Estimated by a model fitted to DFT

[ML-HSE06] wurtzite BeO, Li in place of one Be atom next to Si at an O site (remark: shallow levels aren't counted): 0/-1 level relative to the VBM = 4.3 eV
[ML-predicted HSE06] cuprite (Cu2O), complex of zirconium on the copper site and a vacancy on the oxygen site (remark: shallow levels aren't counted): +1/0 level relative to the VBM = 1.45 eV
[estimated HSE06] monoclinic HfO2 in P21/c, one P atom in place of a host Hf atom next to the Y-on-Hf substitution (remark: shallow levels aren't counted): +1/0 level relative to the VBM = 0.58 eV
[surrogate HSE06] wurtzite GaN in P63mc, substitutional Be on the Ga site with a single As atom replacing Ga as its nearest neighbour (remark: shallow levels aren't counted): +1/-1 thermodynamic level (from VBM) = 2.92 eV
[ML-estimated HSE06] HfZrO4 in Pc, W at a site normally held by Hf adjacent to Al at a site normally held by Hf, an ordered alloy (remark: shallow levels aren't counted): ε(-2/-4) above the valence band maximum = 5.08 eV
[ML-predicted HSE06] wurtzite AlN in P63mc, Nb on Al's site next to Te on N's site (remark: shallow levels aren't counted): thermodynamic +4/+3 level above the valence band = 0.04 eV
[surrogate HSE06] corundum (Al2O3), Si atom occupying an O site next to Zn at an Al site (remark: shallow levels aren't counted): transition level above valence band (+5/+3) = 1.8 eV
[ML-HSE06] β-Ga2O3, Li substituting for Ga immediately neighbouring Y on the Ga sublattice (remark: shallow levels aren't counted): energy of the 0/-1 transition above the valence band top = 1.58 eV
[estimated HSE06] bixbyite In2O3, complex of Hf on the In site and a Li atom occupying an In site (remark: shallow levels aren't counted): transition level above valence band (+1/0) = 0.61 eV
[ML-predicted HSE06] hexagonal La2O3, Zn_La-Zr_La pair (remark: shallow levels aren't counted): thermodynamic +1/0 level above the valence band = 0.78 eV
[ML-predicted HSE06] β-Si3N4, C on Si's site next to Mg on Si's site (remark: shallow levels aren't counted): location of ε(0/-1) above the valence band edge = 0.94 eV
[ML-HSE06] 4H-SiC in P63mc, N on Si's site next to P on C's site (remark: shallow levels aren't counted): thermodynamic +1/0 level above the valence band = 1.72 eV
[ML-estimated HSE06] monoclinic ZrO2 in P21/c, single Co interstitial directly beside Sc substituting for Zr (remark: shallow levels aren't counted): transition level above valence band (+3/+2) = 0.06 eV
[estimated HSE06] wurtzite ZnO in P63mc, Cu substituting for Zn next to Ga at an O site (remark: shallow levels aren't counted): thermodynamic +1/-1 level above the valence band = 1.87 eV
[ML-predicted HSE06] rutile SnO2, complex of a Si atom occupying an O site and Zr at a Sn site (remark: shallow levels aren't counted): transition level above valence band (0/-1) = 2.6 eV
[ML-HSE06] α-CaF2, P on Ca's site next to P on Ca's site (remark: shallow levels aren't counted): ε(-4/-6) − E_V = 8.6 eV
[ML-estimated HSE06] zircon, ZrSiO4, V_Si defect adjacent to Be on the Si sublattice (remark: shallow levels aren't counted): -3/-5 level, VBM-referenced = 3.57 eV
[estimated HSE06] hexagonal GeO2, Y replacing a Ge atom paired with interstitial Ni (remark: shallow levels aren't counted): ε(+2/+1) − E_V = 0.46 eV
[ML-estimated HSE06] silicon, first-neighbour pair formed by the K-on-Si substitution and B occupying one Si site (remark: shallow levels aren't counted): E(-1/-2) − E_VBM = 1.06 eV
[ML-predicted HSE06] zinc-blende GaAs in F-43m, C in place of one As atom next to Ta substituting for Ga (remark: shallow levels aren't counted): transition level for 0/-1 relative to the VBM = 1.24 eV
[estimated HSE06] c-BN, complex of As occupying one B site and substitutional F on the N site at nearest-neighbour separation (remark: shallow levels aren't counted): +2/+1 level relative to the VBM = 3.03 eV
[ML-estimated HSE06] cubic InP in F-43m, Ga_P-Ga_P pair (remark: shallow levels aren't counted): 0/-1 ionization level above the VBM = 0.95 eV
[ML-predicted HSE06] low quartz (SiO2), nearest-neighbour pair of a single Sr atom replacing Si and Ge on the Si sublattice (remark: shallow levels aren't counted): ε(+1/0) − E_V = 1.25 eV
[estimated HSE06] cubic ZnTe, Ge at a Zn site paired with a C interstitial (remark: shallow levels aren't counted): transition level above valence band (0/-2) = 1.73 eV